Estimates for ideal, clean interfaces

Q: What does surrogate r2SCAN+rVV10 give for V5Si3(101)/ErMg(111)?
A: The interfacial work of separation is 3.2 J/m^2.

Q: What does surrogate r2SCAN+rVV10 give for R-3m PdCoO2(0001) on R-3m Sb(01-15)?
A: The interfacial work of separation is 3 J/m^2.

Q: What does surrogate r2SCAN+rVV10 give for monoclinic MoO2(010)/Ni(100)?
A: The interfacial work of separation is 2.1 J/m^2.

Q: What does surrogate r2SCAN+rVV10 give for NbO(100)/LiCl(100) (remark: this method failed a lab check: work of separation)?
A: The interfacial work of separation is 0.5 J/m^2.

Task: estimate the surrogate r2SCAN+rVV10 result for Zr5Si3(0001)/Pd(111).
Answer: interfacial work of separation 4.6 J/m^2

Q: What does surrogate r2SCAN+rVV10 give for TiSi2(001) [Cmcm]/NbC(100)?
A: The interfacial work of separation is 2 J/m^2.

Task: estimate the surrogate r2SCAN+rVV10 result for Ac(100)/SrO(100) (remark: this method failed a lab check: work of separation).
Answer: interfacial work of separation 0.7 J/m^2

Task: estimate the surrogate r2SCAN+rVV10 result for MnSb(10-10)/Ta2B(001).
Answer: interfacial work of separation 3.1 J/m^2

Q: What does surrogate r2SCAN+rVV10 give for TiH2(101)/TaAs(101)?
A: The interfacial work of separation is 2 J/m^2.

Q: What does surrogate r2SCAN+rVV10 give for Ti2C(100)/Ta5N6(0001)?
A: The interfacial work of separation is 2.3 J/m^2.

Task: estimate the surrogate r2SCAN+rVV10 result for Amm2 KNbO3(100) on P-4m2 Ga2AsP(100) [zincblende (110)].
Answer: interfacial work of separation 0.4 J/m^2

Task: estimate the surrogate r2SCAN+rVV10 result for ZrN(100)/CoSn2(110).
Answer: interfacial work of separation 1.5 J/m^2

Task: estimate the surrogate r2SCAN+rVV10 result for SrGa4(101)/cubic CuI(110) (remark: this method failed a lab check: work of separation).
Answer: interfacial work of separation 1.1 J/m^2

Q: What does surrogate r2SCAN+rVV10 give for BaAg2(011)/NdZn(110)?
A: The interfacial work of separation is 1.4 J/m^2.

Task: estimate the surrogate r2SCAN+rVV10 result for BaCl2(100)/ZnSb2O6(100).
Answer: interfacial work of separation 0.8 J/m^2

Q: What does surrogate r2SCAN+rVV10 give for Ba3SnO(100)/BaF2(111) (remark: this method failed a lab check: work of separation)?
A: The interfacial work of separation is 0.6 J/m^2.

Task: estimate the surrogate r2SCAN+rVV10 result for P4/mmm FePt(001) on Cc Cu2GeSe3(010) (remark: this method failed a lab check: work of separation).
Answer: interfacial work of separation 2.7 J/m^2

Task: estimate the surrogate r2SCAN+rVV10 result for CoAl(110) on SnO2(110) (rutile structure) (remark: this method failed a lab check: a work of adhesion's change between two substrates).
Answer: interfacial work of separation 2.1 J/m^2

Q: What does surrogate r2SCAN+rVV10 give for R-3m GaGeTe(0001) on Ibam Ba2ZnSb2(110)?
A: The interfacial work of separation is 0.3 J/m^2.

Q: What does surrogate r2SCAN+rVV10 give for the Pb(001)/VSi2(0001) interface (remark: this method has passed no lab check, and failed one on pairs that react)?
A: The interfacial work of separation is 1.4 J/m^2.

Task: estimate the surrogate r2SCAN+rVV10 result for Ti2AlC(0001)/BaS(100) (remark: this method failed a lab check: work of separation).
Answer: interfacial work of separation 1.4 J/m^2

Q: What does surrogate r2SCAN+rVV10 give for the Sb(0001)/Al-terminated Ti2AlN(0001) interface (remark: this method has passed no lab check, and failed one on pairs that react)?
A: The interfacial work of separation is 0.9 J/m^2.

Q: What does surrogate r2SCAN+rVV10 give for Cu2CdSiTe4(110)/ScNiSb(110)?
A: The interfacial work of separation is 1.5 J/m^2.

Task: estimate the surrogate r2SCAN+rVV10 result for Fm-3m LiI(100) on C2/m BiSe2(100).
Answer: interfacial work of separation 0.3 J/m^2